Estimates for ideal, clean interfaces

According to surrogate r2SCAN+rVV10, rhombohedral Pt3Te4(0001) on cubic K2SnCl6(100) (remark: this method failed a lab check: work of separation) has an ideal work of separation (W_sep) of 0.2 J/m2.
According to surrogate r2SCAN+rVV10, Fm-3m Al(100) on Fm-3m Yb(100) has an ideal work of separation (W_sep) of 2 J/m2.
According to surrogate r2SCAN+rVV10, cubic ScPt(110) on tetragonal TlInTe2(110) (remark: this method failed a lab check: work of separation) has an ideal work of separation (W_sep) of 1.5 J/m2.
At the surrogate r2SCAN+rVV10 level, W(110) (Im-3m) on rhombohedral KHoS2(10-14) (remark: this method failed a lab check: work of separation) shows an ideal work of separation (W_sep) of 1.6 J/m2.
At the surrogate r2SCAN+rVV10 level, orthorhombic GeSe(100) on tetragonal Mg2NF(101) shows an ideal work of separation (W_sep) of 0.5 J/m2.
At the surrogate r2SCAN+rVV10 level, monoclinic InTaO4(010) on rhombohedral TeO3(01-12) shows an ideal work of separation (W_sep) of 1.9 J/m2.
According to surrogate r2SCAN+rVV10, cubic CoGa(110) on cubic Si(100) (remark: this method failed a lab check: work of separation) has an ideal work of separation (W_sep) of 2.9 J/m2.
At the surrogate r2SCAN+rVV10 level, tetragonal CdZnTe2(112) [zincblende (110)] on cubic Mg2Si(110) shows an ideal work of separation (W_sep) of 1.3 J/m2.
At the surrogate r2SCAN+rVV10 level, tetragonal Co2B(101) on hexagonal Hf5Ge3(0001) shows an ideal work of separation (W_sep) of 3.7 J/m2.
According to surrogate r2SCAN+rVV10, cubic Rh(111) on tetragonal FePd(001) has an ideal work of separation (W_sep) of 5.3 J/m2.
At the surrogate r2SCAN+rVV10 level, hexagonal Os(10-10) on orthorhombic Sb2Se3(101) (remark: this method failed a lab check: work of separation) shows an ideal work of separation (W_sep) of 2 J/m2.
According to surrogate r2SCAN+rVV10, cubic ZrB12(100) on cubic Nb3Au(100) has an ideal work of separation (W_sep) of 5.5 J/m2.
According to surrogate r2SCAN+rVV10, monoclinic NbTe2(20-1) on hexagonal MoP(10-10) has an ideal work of separation (W_sep) of 0.6 J/m2.
At the surrogate r2SCAN+rVV10 level, hexagonal AgCoO2(0001) on monoclinic Nb2O5(100) shows an ideal work of separation (W_sep) of 1.3 J/m2.
At the surrogate r2SCAN+rVV10 level, orthorhombic ZrGe2(010) on tetragonal MoO2(001) shows an ideal work of separation (W_sep) of 2.4 J/m2.
At the surrogate r2SCAN+rVV10 level, CuAu(101) on LaAlO3(10−14) (rhombohedral perovskite structure) (remark: this method failed a lab check: a work of adhesion's change between two substrates) shows a separation work of 1.2 J/m2.
At the surrogate r2SCAN+rVV10 level, Cmc21 MoP2(010) on P42/mnm MgH2(110) (remark: this method failed a lab check: work of separation) shows an ideal work of separation (W_sep) of 0.9 J/m2.
According to surrogate r2SCAN+rVV10, hexagonal WC(10-11) on tetragonal Y2BiO2(001) has an ideal work of separation (W_sep) of 2.8 J/m2.
At the surrogate r2SCAN+rVV10 level, tetragonal CuAu(110) on tetragonal SnF4(001) (remark: this method failed a lab check: work of separation) shows an ideal work of separation (W_sep) of 0.5 J/m2.
At the surrogate r2SCAN+rVV10 level, I-4 ZnAl2Te4(100) on Ia-3 Mg3P2(100) shows an ideal work of separation (W_sep) of 1.3 J/m2.
According to surrogate r2SCAN+rVV10, hexagonal MoC(10-10) on orthorhombic V3B4(110) has an ideal work of separation (W_sep) of 4.7 J/m2.
According to surrogate r2SCAN+rVV10, cubic PtAs2(100) on cubic AgBr(100) has an ideal work of separation (W_sep) of 0.9 J/m2.
According to surrogate r2SCAN+rVV10, the Nb(110)–orthorhombic perovskite-structured CaZrO3(001) interface (remark: this method failed a lab check: a work of adhesion's change between two substrates) has a separation work of 2 J/m2.
According to surrogate r2SCAN+rVV10, tetragonal TiAlN2(001) [rock salt (100)] on hexagonal Ru(10-10) has an ideal work of separation (W_sep) of 3.9 J/m2.
At the surrogate r2SCAN+rVV10 level, cubic Sc2O3(100) on orthorhombic SrCaSn(100) shows an ideal work of separation (W_sep) of 2 J/m2.
At the surrogate r2SCAN+rVV10 level, cubic CaF2(110) on tetragonal Ga2Te5(101) shows an ideal work of separation (W_sep) of 0.5 J/m2.
At the surrogate r2SCAN+rVV10 level, orthorhombic PdSi(111) on GaSe(0001) (P63/mmc) (remark: this method failed a lab check: work of separation) shows an ideal work of separation (W_sep) of 0.6 J/m2.
At the surrogate r2SCAN+rVV10 level, Fm-3m PbSe(110) on R-3m RbSmO2(10-14) shows an ideal work of separation (W_sep) of 0.5 J/m2.
According to surrogate r2SCAN+rVV10, tetragonal V3B2(110) on hexagonal NbB2(0001) has an ideal work of separation (W_sep) of 6.5 J/m2.
At the surrogate r2SCAN+rVV10 level, hexagonal WC(10-10) on trigonal MgBe2N2(10-11) (remark: this method failed a lab check: work of separation) shows an ideal work of separation (W_sep) of 1 J/m2.
According to surrogate r2SCAN+rVV10, P-3m1 CaMg2As2(0001) on P-3m1 MgCl2(0001) has an ideal work of separation (W_sep) of 0.2 J/m2.
At the surrogate r2SCAN+rVV10 level, Fm-3m Al(100) on Cmcm Zr3AlN(001) shows an ideal work of separation (W_sep) of 2.8 J/m2.